At the ML-r²SCAN on a learned potential's paths level, calcium vacancy hopping in CaScO₄C in Pnma, #62 (ion charge: 2, path: the easiest) shows a diffusion energy barrier of 1.44 eV.